Estimates, from a fitted model

# ML-estimated lattice component of the thermal conductivity [W m⁻¹ K⁻¹]; ML-estimated volume per atom [Å³]
CrGa3S10: 4.8, 22.3
Cu0.01Bi1.9In0.1Te2S: 0.60, 31.1
ZrS2.55Se0.45: 5.5, 21.1
Sr2Be2Sb3: 2.7, 26.0
RbCdAs: 1.7, 30.0
Gd2Ge5Ir3 (Ibam): 3.0, 17.92
TbScP (P4/nmm): 7.4, 21.9
NaRu2Si2: 6.3, 16.20
YbZn5: 2.6, 17.68
LuPbAu: 3.7, 24.8
CaAg2Se2: 0.8, 22.9
TaMnHf: 14, 17.07
NbCo2Pt: 10, 13.36
NiSb2Te: 2.6, 23.4